Machine-learning estimates, not calculations

At the ML-estimated HSE06 level, a vacant O site next to K in an interstitial position in ferroelectric orthorhombic HfO<sub>2</sub> shows a pairing energy for neutral defects (positive = bound) of 1.45 eV. According to ML-predicted HSE06, C-site Cr next to Na in an interstitial position in 4H-SiC (remark: shallow levels aren't counted) has a charge-state transition level (+3/+2) referenced to the VBM of 0.55 eV. At the surrogate HSE06 level, Nb on Ga's site next to a vacancy of N in wurtzite GaN (P63mc) shows a pairing energy for (Nb<sub>Ga</sub>–Va<sub>N</sub>)′ from Nb<sub>Ga</sub><sup>×</sup> + Va<sub>N</sub>′ (positive = bound) of 2 eV.